cubic cadmium telluride (111)B on a cubic manganese sulfide (100) substrate by ML-r2SCAN+rVV10 (remark: this method failed a lab check) → W_sep 0.50 J/m2
Ac₃SnC (Pm3̄m, cubic), (310)-oriented surface by ML-r2SCAN meta-GGA → surface energy 0.74 J/m2